Estimated by a model fitted to DFT

K3P(10-10) (P63/mmc)/GeO2(10-10) (P3121) interface; ML-estimated r2SCAN+rVV10; work of separation per unit area: 2.02 J/m²
HoTe(100) (Fm-3m)/Cu2GeTe3(010) (Imm2) interface; ML-estimated r2SCAN+rVV10; work of separation per unit area: 0.81 J/m²
CuSe2(010) (Pnnm)/Si(111) (Fd-3m) interface; ML-estimated r2SCAN+rVV10 (remark: this method failed a lab check: work of separation); work of separation per unit area: 1.76 J/m²
W(110) (Im-3m)/Ag5SbS4(010) (Cmc21) interface; ML-estimated r2SCAN+rVV10 (remark: this method failed a lab check: work of separation); work of separation per unit area: 3.12 J/m²
P63/mmc Zr3Al3C5(0001) on P63/mmc Pt2B(10-10); ML-estimated r2SCAN+rVV10; work of separation per unit area: 3.36 J/m²
I4/mmm ZrAl3(001) on Pnma SrRuO3(010); ML-estimated r2SCAN+rVV10; work of separation per unit area: 4.65 J/m²
Pnnm PtGe2(101) on Pa-3 RuTe2(110); ML-estimated r2SCAN+rVV10 (remark: this method failed a lab check: work of separation); work of separation per unit area: 1.43 J/m²
TiGe2(010) (Fddd)/NiBr2(0001) (R-3m) interface; ML-estimated r2SCAN+rVV10 (remark: this method failed a lab check: work of separation); work of separation per unit area: 0.33 J/m²
Cr(110) on RuO2(101) (rutile structure); ML-estimated r2SCAN+rVV10 (remark: this method has passed no lab check, and failed one on pairs that react); interface separation energy: 4.46 J/m²
Al3Sc(111) deposited on PtCoO2(11−20); ML-estimated r2SCAN+rVV10 (remark: this method has passed no lab check, and failed one on pairs that react); interface separation energy: 3.52 J/m²
TiB(101) (Pnma)/NiB(111) (Cmcm) interface; ML-estimated r2SCAN+rVV10; work of separation per unit area: 4.47 J/m²
Fm-3m Al(100) on P-6m2 NbN(10-11); ML-estimated r2SCAN+rVV10; work of separation per unit area: 3.26 J/m²
Pd3S(001) (Cmcm)/SmSF(001) (P4/nmm) interface; ML-estimated r2SCAN+rVV10 (remark: this method failed a lab check: work of separation); work of separation per unit area: 1.21 J/m²
Ti2AlC(0001) (P63/mmc)/CoPt(101) (P4/mmm) interface; ML-estimated r2SCAN+rVV10; work of separation per unit area: 5.23 J/m²
Fm-3m Co(100) on I4/mmm Ba2PbO4(001); ML-estimated r2SCAN+rVV10 (remark: this method failed a lab check: work of separation); work of separation per unit area: 1.78 J/m²
Ni3C(01-12) (R-3c)/CuGaSe2(101) (I-42d) interface; ML-estimated r2SCAN+rVV10 (remark: this method failed a lab check: work of separation); work of separation per unit area: 2.1 J/m²
Im-3m Na(111) on P42/mmc PtS(110); ML-estimated r2SCAN+rVV10 (remark: this method failed a lab check: work of separation); work of separation per unit area: 1.86 J/m²
LaPd3(111) (Pm-3m)/Rb2TeCl6(100) (Fm-3m) interface; ML-estimated r2SCAN+rVV10 (remark: this method failed a lab check: work of separation); work of separation per unit area: 0.45 J/m²
Pca21 HfO2(110) on Pnma Sr3GeO(100); ML-estimated r2SCAN+rVV10; work of separation per unit area: 1.54 J/m²
BeTe(110) (F-43m)/SrGd2O4(001) (Pnma) interface; ML-estimated r2SCAN+rVV10; work of separation per unit area: 0.79 J/m²
LaPt2(110) (Fd-3m)/La2O3(110) (Ia-3) interface; ML-estimated r2SCAN+rVV10 (remark: this method failed a lab check: work of separation); work of separation per unit area: 1.53 J/m²
Im-3m Nb(111) on I-42d CuBSe2(101); ML-estimated r2SCAN+rVV10 (remark: this method failed a lab check: work of separation); work of separation per unit area: 3 J/m²
P6/mmm YCo5(10-10) on I41/amd YSi2(103); ML-estimated r2SCAN+rVV10; work of separation per unit area: 3.67 J/m²
NaHF2(01-12) (R-3m)/SiO2(10-10) (P3221) interface; ML-estimated r2SCAN+rVV10; work of separation per unit area: 2.55 J/m²